Surrogate-model predictions

ML-predicted HSE06 gives the Sn-on-In substitution paired with As occupying one In site at nearest-neighbour distance in ZB InP (remark: shallow levels aren't counted) a +3/+2 level, VBM-referenced of 0.31 eV. ML-predicted HSE06 gives an interstitial O atom and the V_Hf defect side by side in monoclinic HfO2 (remark: shallow levels aren't counted) an energy of the -2/-4 transition above the valence band top of 2.47 eV. estimated HSE06 gives the Br_Si-O_Si complex in 4H-SiC (remark: shallow levels aren't counted) a transition level above valence band (+1/0) of 2.19 eV. estimated HSE06 predicts that Hf at a Si site next to a Li atom occupying a Si site in α-quartz SiO2 (remark: shallow levels aren't counted) has a 0/-1 level, VBM-referenced of 2.1 eV.